α-FeSi₂ on AlGaSb₂(110) was studied in ML-DFT-r2SCAN, where its specific interfacial energy equals 1.59 J m-2.
Al₃Nb₃Zr₄Hf₂ [P2/m, #10] was studied in ML-DFT-r2SCAN, where its estimated band gap equals 0.00 eV.